Surrogate-model predictions

## monoclinic HfO2, pair made of Hf-site In and an O self-interstitial
estimated DFT-HSE06 results
remark: shallow levels aren't counted
(+/2+) level relative to the valence band maximum: 0.34 eV